According to ML-DFT (r2SCAN), hexagonal Ca2YNi6Zn9 in P6/mmm, No. 191 has an interband imaginary permittivity ε″ at 0.5 eV of 100.

According to ML-r2SCAN with spin–orbit coupling, triclinic C20H34P4O8 in P-1, No. 2 has an α (VB spin splitting) of 0.0000 eV Å.

According to ML-r2SCAN+rVV10 shifted to the HSE06 gap, monoclinic CsPrP2Se4S3 in C2, No. 5 has an index of refraction n for 589 nm light of 2.47.

According to ML-r2SCAN+rVV10 and r2SCAN, trigonal YMgBS4 in P3c1, No. 158 has a largest longitudinal open-circuit electric field per unit uniaxial stress of 45 mV m/N.

According to ML-r2SCAN+U, β-NiB4O7 has an asymptotic Curie temperature of -6 K.

At the ML-r2SCAN+rVV10 level, glassy Te0.37Si0.37W0.26O2.26 (remark: a learned potential made the glass) shows an average coordination number of the cations of 4.37.

According to ML-r2SCAN shifted to the HSE06 gap, monoclinic Na2ThMg8Te2S9 in C2/m, No. 12 has a direct contribution to the absorption coefficient at 589 nm of 0.0 per μm.

At the ML-r2SCAN+rVV10 level, tetragonal SrZrSb in P4/nmm, No. 129 shows an ε1 at 633 nm of 8.3.

At the ML-r2SCAN+U level, Cd3P2O6 in R-3c shows a longitudinal acoustic velocity of 4.49 km s⁻¹.

At the ML-r2SCAN shifted to the HSE06 gap level, spinel MnSc2S4 shows an optical absorption edge at 10 μm⁻¹ (direct transitions only) of 3.34 eV.

According to ML-DFT (r2SCAN), orthorhombic Th2CoAs in Amm2, No. 38 has a cell volume per atom of 23.0 A^3/atom.

According to ML-r2SCAN+rVV10, C13At6F5NbO2 in P3 has a ρ of 4.97 g/cc.

At the ML-DFT (r2SCAN) level, rhombohedral Co2Ni3 in R-3m, No. 166 shows a maximum local magnetic moment of 2.04 Bohr magnetons.

At the ML-DFT (r2SCAN) level, tetragonal Sc2VCr2Co7 in P4mm, No. 99 shows a Debye velocity of 3.51 km s⁻¹.

According to ML-r2SCAN+rVV10 and r2SCAN, orthorhombic Sr4SbAsTe in Cmcm, No. 63 has a h⁺ polaron binding energy of 30 meV.

At the ML-DFT (r2SCAN) level, trigonal RaHfOsO6 in P312, No. 149 shows a longitudinal acoustic velocity of 4.13 km s⁻¹.

At the ML-DFT (r2SCAN) level, Ti8ZnC4 in C2/m shows a ρ0λ product of 20.8 ×10⁻¹⁶ Ω m².

According to ML-r2SCAN+U and HSE06, Y2InCrO6 in P21/c has a highest infrared intensity among the vibrational modes of 1133 km/mol.

At the ML-hybrid DFT (HSE06) level, monoclinic SnV3O9 in Cc, No. 9 shows a maximum local magnetic moment of 0.60 Bohr magnetons.

According to ML-DFT (r2SCAN), Zn7H12I2 in P-6 has a mh* (ab plane) of 2.20 m0.

According to ML-DFT (r2SCAN), tetragonal AgSb2As in P4mm, No. 99 has a ħω of the lowest plasmon of 14.9 eV.

At the ML-r2SCAN+U level, triclinic Na2FeV(PO4)2F2 in P-1, No. 2 shows a conduction-band density-of-states effective mass of 14.1 m0.

According to ML-DFT (r2SCAN), tetragonal Nb8CuPd3 in P4/mmm, No. 123 has a reflectivity at 550 nm of 62.2 %.

At the ML-DFT (r2SCAN) level, orthorhombic SrAl2(NO4)2F2 in P2_12_12_1, No. 19 shows an AU of 0.47.

According to ML-DFT (r2SCAN), tetragonal LaWSiSe in P4/nmm, No. 129 has an unscreened plasma energy of the conduction electrons of 3.43 eV.

According to ML-DFT (r2SCAN), orthorhombic TaAlCu7Ag2Pd in Cmmm, No. 65 has a reflectivity at 550 nm of 63.3 %.

According to ML-r2SCAN with spin–orbit coupling, orthorhombic Te4Au8Se3S in Pmc2_1, No. 26 has a conduction band spin-splitting energy of 15.6 meV.

According to ML-DFT (r2SCAN), tetragonal LiNiPt5 in P4/mmm, No. 123 has an ε1 at 633 nm of -17.6.

At the ML-DFT (r2SCAN) level, Ni2PtSi2 in Imm2 (remark: probably metallic, and in good metals electrons carry most of the heat) shows a κL,min of 1.13 W/(m·K).

At the ML-r2SCAN with spin–orbit coupling level, NaSrGaF6 in P212121 shows a spin splitting of the valence band of 0.56 meV.

At the ML-DFT (r2SCAN) level, Ba4In3Al in Pmm2 shows a N(EF) with SOC of 0.527 per eV per atom.

At the ML-r2SCAN with spin–orbit coupling level, triclinic C18H28Cl2O2 in P-1, No. 2 shows a conduction band spin splitting parameter αc of 0.0000 eV Å.